All values below are estimates from a machine-learned model of what the named method would give, not calculations or measurements. Some random noise has been added.

ML-r2SCAN predicts the dopant segregation energy (positive if the dopant prefers the semiconductor interior to every interface site) for a single Cl interstitial at the plane of contact between NiSi2 and Ge(111) (remark: an idealized interface) to be about -0.6 eV.
For the Ga_Si substitutional defect placed at the Nb-on-SiGe(110) interface (remark: an idealized interface), the segregation energy per dopant atom at the ML-r2SCAN level of theory is -0.5 eV.
The ML-r2SCAN number for the minimum segregation energy (interface minus semiconductor interior, at the most favourable site) of the Fe interstitial at the interface of Ge(001) with an overlayer of RuB2 (relaxed from COD 1510818) (remark: an idealized interface) is -2.3 eV.
For the nearest-neighbour configuration of an empty Ti lattice site and substitutional Se on the O site in rutile TiO2 (remark: all defects neutral), ML-HSE06 gives the binding energy as 5.83 eV.
The binding energy (energy released when two neutral defects form a neutral pair) for a pair of adjacent defects in SiGe, ordered as zinc blende (the real alloy is random) comprising the Sc-on-Ge substitution and Zn occupying one Si site, according to ML-HSE06, is 1.1 eV.
Result for Hf at an interstitial site trapped by a dopant-vacancy complex of composition As4V in Ge (Fd-3m), ML-HSE06 level, sequential binding energy (energy with which the preformed neutral cluster holds one further neutral interstitial): 1.9 eV.
We report the ML-HSE06 neutral-state binding energy for a complex of one B atom in place of a host Ge atom and a single Ni atom replacing Ge at nearest-neighbour separation in SiGe, ordered as zinc blende (the real alloy is random) as -0.1 eV.
For the segregation energy (minimum dopant energy over interface sites minus its energy within the semiconductor) for one C atom in place of a host Si atom sitting between the CoSi2 film and the Si(110) surface (remark: an idealized interface), the ML-r2SCAN value is about -0.1 eV.
The table lists the ML-HSE06 pair binding strength (energy by which the neutral pair lies below its separate neutral constituents) for F substituting for O immediately neighbouring substitutional Cr on the La site in La2O3 as 0.17 eV.
System: the Nb_i defect at the boundary between Si(001) and a film of Au (fcc) (remark: an idealized interface); functional: ML-r2SCAN; best-site segregation energy (interface minus semiconductor interior): -1.6 eV.
